Properties predicted by machine learning for known or invented materials (not calculations):

ML-r²SCAN run on Al3Ni2Sc2 (C2/m) finished: lowest plasmon = 15.5 eV
ML-r²SCAN run on AlCuTm (Pnma) finished: interband ε2 (2 eV) = 15.6
ML-r²SCAN run on Rh9HfSc2 (P4/mmm) finished: resistivity times mean free path along best axis = 7.7 ×10⁻¹⁶ Ω m²
ML-r²SCAN run on Ca3Ni4Zn2 (C2/m) finished: cohesive energy = 3.27 eV/atom